Surrogate-model predictions

HfO2 (space group Pca21), Ti on Hf's site next to interstitial Cu | ML-HSE (remark: shallow levels aren't counted) | (−/0) defect level above the top of the valence band: 4.96 eV